single-layer PtSe2 contacted by Os(0001) by ML-r2SCAN+rVV10 → Wad (unrelaxed) 1.75 J m-2
SnZnCu2Te2O2 (Fmm2) by ML-r2SCAN+rVV10 → ΔEf -0.63 eV atom⁻¹
ScB2/AlGaSb2(001) Schottky junction by ML-r²SCAN → γ_int 1.28 J m-2
KTaO3/Ca0.5Pb0.5SnO3 heterojunction, strained to BiScO3 (001) by an ML model of a dielectric-dependent hybrid + spin-orbit coupling (remark: this method failed a lab check) → band offset CBM(Ca0.5Pb0.5SnO3) − CBM(KTaO3) 0.29 eV
RuMg3O5 (Cmcm), V_{Ru} migration, ion charge: 2, path: the easiest by ML-r2SCAN on a learned potential's paths → migration energy ΔEm 2.31 eV
Ga29Cd7YSb28S9 (P-1), at a temperature of 300 K by ML-r2SCAN+rVV10 → monoisotopic lattice thermal conductivity 4.0 W/m·K
Zr2HfTm6O15 (C2/c) by ML-r²SCAN → directionally averaged lattice thermal conductivity κl at room temperature for a monoisotopic composition (Peierls–Boltzmann equation, r2SCAN) 7.2 W/m·K
Mo4AlN5 (P6_3/mmc) by ML-vdW-DF-cx → predicted VBM–CBM gap 0.00 eV
NbRh2Si (P4/mmm) by ML-r²SCAN → compression modulus 253 GPa
AtKZnF6 (P3_221) by ML-HSE → electronic dielectric constant 2.24
ErKS2 (R-3m), (10-14)-oriented surface by an ML model of the study of adsorption in HSE06+D4 (starting from r2SCAN+rVV10's structures) → CO adsorption energy (HSE06+D4) -0.52 eV
CdNa2SiO4 (Pc), Cd/Si site exchange, charge: 0 by ML-r²SCAN → defect formation energy E_form of a closely spaced antisite pair 3.52 eV